# A fitted model's guesses for real and hypothetical materials

Crystal  Symmetry  Method  Result
BaNb2O6 (barium niobium oxide)  #31  ML-r²SCANh  electronic permittivity 4.7
BaGe2B2O8  #62  ML-HSE  electronic permittivity 2.8
Y2Ba4Si2As2S13  #36  ML-HSE  electronic permittivity 5.3
Ca3MgSnTe5 (calcium magnesium tin telluride)  #160  ML-HSE  electronic permittivity 8
TlGaF4 (thallium gallium fluoride)  #140  ML-HSE  electronic permittivity 2.7
Ra3Ta2O8  #147  ML-r²SCAN  electronic permittivity 3.3
SmZn3As3 (samarium zinc arsenide)  #194  ML-HSE  electronic permittivity 13
Sc2La2P2Se6S7  #64  ML-r²SCAN and r²SCAN+rVV10  electronic permittivity 6.2
TlAlHf2O7 (thallium aluminum hafnium oxide)  #63  ML-HSE  electronic permittivity 4.3
KHBr2  #140  ML-HSE  electronic permittivity 2.8
Sc7InO12 (scandium indium oxide)  #142  ML-r²SCAN  electronic permittivity by r2SCAN 4.2
Er2SnB4O10  P-43m  ML-HSE  electronic permittivity 3.8